# Neural-network predictions for real and hypothetical materials

According to ML-r²SCAN+rVV10, P21/c MoO2(10-1) on Fm-3m LaP(100) (remark: this method failed a lab check) has a W_sep of 1.04 J/m². According to ML-r²SCAN+rVV10, P63/mmc TaS2(0001) on Fm-3m MgS(100) (remark: this method failed a lab check) has a W_sep of 0.38 J/m².